{"formula": "β-In0.25Ga1.75O3/β-Al1.5Ga0.5O3 on β-Ga2O3(001)", "xc": "an ML model of a dielectric-dependent hybrid with spin–orbit coupling", "remark": "this method failed a lab check", "valence band lineup (β-In0.25Ga1.75O3 measured from β-Al1.5Ga0.5O3) [eV]": 0.28}
{"formula": "InGaSb (50% In)/InAs heterostructure grown on GaSb(001)", "xc": "ML-HSE06 with spin–orbit coupling", "remark": "this method failed a lab check", "valence band lineup (In0.5Ga0.5Sb measured from InAs) [eV]": 0.74}
{"formula": "Sc(ZrO3)F", "sg": "Pnna", "xc": "ML-DFT-HSE06", "high-frequency dielectric constant ε_∞": 3.76}
{"formula": "Sr0.5Ca0.5SnO3/SrZr0.25Hf0.75O3 heterostructure grown on SrHf0.5Ti0.5O3(001)", "xc": "an ML model of a dielectric-dependent hybrid with spin–orbit coupling", "remark": "this method failed a lab check", "valence band lineup (Sr0.5Ca0.5SnO3 measured from SrZr0.25Hf0.75O3) [eV]": -0.26}
{"formula": "Bi2Sb4Te9", "sg": "P-3m1", "case": "C on Te's site", "xc": "ML-r2SCAN with HSE06 band edges", "remark": "further charges may be stable", "acceptor level (-1/0) above E_v [eV]": 0.09}
{"formula": "RaBaCl2F2", "sg": "P4mm", "case": "(001) surface", "xc": "ML-DFT-r2SCAN", "γ_surf [J/m2]": 0.26}
{"formula": "BaGa8NiAg2Ir", "sg": "P-3m1", "case": "(10-11) surface", "xc": "ML-DFT-r2SCAN", "r2SCAN-calculated adsorption energy E_ads for OH [eV]": -0.96}
{"formula": "amorphous Si75Ca13Y12 oxynitride with 32% N", "xc": "ML-DFT-r2SCAN", "remark": "a learned potential made the glass", "static relative permittivity": 8.4}
{"formula": "1L-ZrSe2 contacted by RhTe2", "xc": "ML-r2SCAN+rVV10", "unrelaxed W_sep [J/m2]": 0.30}
{"formula": "ErPtCd", "sg": "Ia-3", "xc": "ML-DFT-r2SCAN", "K_0 [GPa]": 103}
{"formula": "orthorhombic Y2Rh3Al9", "sg": "Fmm2", "xc": "ML-DFT-r2SCAN", "estimated bandgap energy [eV]": 0.00}
{"formula": "Li2TaCuBiS2O14", "sg": "P1", "case": "neutral O vacancy, O-rich", "xc": "ML-DFT-r2SCAN", "defect formation energy [eV]": 0.42}
{"formula": "Zr85B15 metallic glass (at.%)", "xc": "ML-DFT-r2SCAN", "remark": "a learned potential made the glass", "ΔE_f [eV per atom]": -0.02}
{"formula": "cubic CdF2(110)/IBr(001) [P42/ncm] interface", "xc": "ML-r2SCAN+rVV10", "remark": "this method failed a lab check", "work of separation W_sep [J/m2]": 0.29}
{"formula": "a-(P2O5)0.6(TiO2)0.4", "xc": "ML-r2SCAN+rVV10", "remark": "a learned potential made the glass", "ΔE_f [eV per atom]": -2.51}
{"formula": "γ-LiAlO2-structured LiAlO2(100) with a Pt(111) overlayer", "xc": "ML-r2SCAN+rVV10 with HSE06 band edges", "E_c − E_F at the interface [eV]": 3.26}